# Approximate values from a learned model for materials that may not exist

formula & theory & remark & hole barrier from the first layer into the second [eV] \\
\hline
Zn$_{0.4375}$Cd$_{0.5625}$Se$_{0.625}$Te$_{0.375}$–gallium antimonide heterointerface on a (001) InP substrate & ML-HSE06 + spin-orbit coupling & this method failed a lab check & -1.2 \\
GaAs0.9375P0.0625/Hg0.5Zn0.5S on GaAs(110) & ML-HSE06 + spin-orbit coupling & this method failed a lab check & 1.0 \\